# Approximate values from a learned model

Calculations on a fluorine-on-selenium substitution in Al4C2SeS in I-4 with ML-DD-RSH-CAM (remark: further charges may be stable) yield a donor level (+/0) above Ev of 2.48 eV.
With ML-DD-RSH-CAM, we obtain for the arsenic vacancy in Sc3AsO6 in P-3m1 (remark: further charges may be stable) a donor level (+/0) above Ev of 1.23 eV.
With ML-HSE06, we obtain for the selenium vacancy in NdSeS in Pnma (remark: further charges may be stable; 4f levels left out) a donor level (+/0) above Ev of 0.17 eV.
With ML-r2SCAN with HSE06 band edges, we obtain for the phosphorus vacancy in BaSiAsP in I212121 (remark: further charges may be stable) a donor level (+/0) above Ev of 0.84 eV.